Estimated by a model fitted to DFT

compound & theory & remark & result \\
\hline
P63/mmc NiSb(10-11) on Fm-3m GeTe(111) & ML-estimated r²SCAN+rVV10 & this method failed a lab check: work of separation & work of separation per unit area 1.41 J/m^2 \\
P6/mmm HfB2(10-11) on P6/mmm YCu5(11-21) & ML-estimated r²SCAN+rVV10 & - & work of separation per unit area 3.39 J/m^2 \\
In$_2$O$_3$(0001) (corundum structure) covered by CuPd(110) & ML-estimated r²SCAN+rVV10 & this method failed a lab check: a work of adhesion's change between two substrates & interface separation energy 1.58 J/m^2 \\
P6$_3$/mmc Ho(10-10)/I4/mcm Mo$_2$B(101) interface & ML-estimated r²SCAN+rVV10 & - & work of separation per unit area 3.93 J/m^2 \\
Pm-3m BaNbO$_3$(100)/Cmcm CaAg(001) interface & ML-estimated r²SCAN+rVV10 & - & work of separation per unit area 1.58 J/m^2 \\
Cu(001) on Y2Si2O7(110) (thortveitite structure) & ML-estimated r²SCAN+rVV10 & this method failed a lab check: a work of adhesion's change between two substrates & interface separation energy 1.03 J/m^2 \\
P6$_3$/mmc Nb$_4$AlC$_3$(0001)/P2$_1$/c MoO$_2$(010) interface & ML-estimated r²SCAN+rVV10 & - & work of separation per unit area 3.56 J/m^2 \\
Fm-3m CdF2(111) on Pnma K2SO4(100) & ML-estimated r²SCAN+rVV10 & - & work of separation per unit area 0.39 J/m^2 \\
P6/mmm AlB2(10-11) on P63/mmc BN(0001) & ML-estimated r²SCAN+rVV10 & this method failed a lab check: work of separation & work of separation per unit area 0.33 J/m^2 \\
Pm-3m ScPt(111)/R-3m Sr$_3$V$_2$O$_8$(0001) interface & ML-estimated r²SCAN+rVV10 & this method failed a lab check: work of separation & work of separation per unit area 1.35 J/m^2 \\
Fd-3m Bi$_2$Ir$_2$O$_7$(111)/Cmcm FeAl$_6$(001) interface & ML-estimated r²SCAN+rVV10 & - & work of separation per unit area 3.33 J/m^2 \\
ReB$_2$(11−20) (rhenium diboride structure) covered by Mg(0001) & ML-estimated r²SCAN+rVV10 & this method has passed no lab check, and failed one on pairs that react & interface separation energy 2.97 J/m^2 \\
P6$_3$/mmc Ho(0001)/Fm-3m K$_2$SnCl$_6$(111) interface & ML-estimated r²SCAN+rVV10 & this method failed a lab check: work of separation & work of separation per unit area 1.84 J/m^2 \\
P6$_3$/mmc VP(10-10)/I4/mcm CsN$_3$(100) interface & ML-estimated r²SCAN+rVV10 & this method failed a lab check: work of separation & work of separation per unit area 0.25 J/m^2 \\
Imm2 Cu$_2$GeTe$_3$(010)/R-3m Bi$_4$Se$_3$(0001) interface & ML-estimated r²SCAN+rVV10 & - & work of separation per unit area 0.31 J/m^2 \\
P6$_3$/mmc Ti$_2$AlC(0001)/R-3c LaCuO$_3$(01-12) interface & ML-estimated r²SCAN+rVV10 & - & work of separation per unit area 8.73 J/m^2 \\
P-3m1 Sb2Te(0001) on P4/nmm CuMnAs(001) & ML-estimated r²SCAN+rVV10 & - & work of separation per unit area 1.42 J/m^2 \\
Pm-3m YPd$_3$(100)/P-6m2 WC(10-11) interface & ML-estimated r²SCAN+rVV10 & - & work of separation per unit area 3.76 J/m^2 \\
I4/mmm MoSi2(101) on Pnma BaCu2Se2(001) & ML-estimated r²SCAN+rVV10 & this method failed a lab check: work of separation & work of separation per unit area 2.18 J/m^2 \\
Cr(110) on LaInO3(001) (orthorhombic perovskite structure) & ML-estimated r²SCAN+rVV10 & this method failed a lab check: a work of adhesion's change between two substrates & interface separation energy 2.91 J/m^2 \\
Fm-3m Au(111)/P-62m Pd$_2$Si(11-21) interface & ML-estimated r²SCAN+rVV10 & - & work of separation per unit area 2.4 J/m^2 \\
P6$_4$22 TaSi$_2$(10-11)/Pm-3m Cu$_3$Au(100) interface & ML-estimated r²SCAN+rVV10 & - & work of separation per unit area 3.41 J/m^2 \\
Fm-3m Ir(100)/R32 Ni$_3$S$_2$(10-11) interface & ML-estimated r²SCAN+rVV10 & - & work of separation per unit area 3.14 J/m^2 \\
P6$_3$/mmc Zr(0001)/Fd-3m LaRh$_2$(100) interface & ML-estimated r²SCAN+rVV10 & - & work of separation per unit area 3.89 J/m^2 \\
cubic RhSi (100)/cubic Tl₂PtCl₆ (110) interface & ML-estimated r²SCAN+rVV10 & this method failed a lab check: work of separation & work of separation per unit area 0.59 J/m^2 \\
P63/mcm Hf5Si3(10-10) on P63/mmc Sm(0001) & ML-estimated r²SCAN+rVV10 & - & work of separation per unit area 2.9 J/m^2 \\
P6/mmm YCu$_5$(10-10)/P-6m2 MoP(10-10) interface & ML-estimated r²SCAN+rVV10 & - & work of separation per unit area 3.34 J/m^2 \\
P6$_3$/mmc BN(0001)/Pnma K$_2$SO$_4$(100) interface & ML-estimated r²SCAN+rVV10 & - & work of separation per unit area 0.23 J/m^2 \\
C2/m MgV$_2$O$_6$(001)/Pna2$_1$ ZnSiN$_2$(100) interface & ML-estimated r²SCAN+rVV10 & - & work of separation per unit area 1.33 J/m^2 \\
P6$_3$/mmc Tm(10-11)/I4/mmm La$_2$O$_2$Te(103) interface & ML-estimated r²SCAN+rVV10 & this method failed a lab check: work of separation & work of separation per unit area 1.71 J/m^2 \\
Pm-3n Mo$_3$Si(100)/P6/mmm LaZn$_5$(11-21) interface & ML-estimated r²SCAN+rVV10 & - & work of separation per unit area 3.81 J/m^2 \\
Cmcm NbB(001)/P6$_3$/mmc BaAgP(10-12) interface & ML-estimated r²SCAN+rVV10 & this method failed a lab check: work of separation & work of separation per unit area 2.12 J/m^2 \\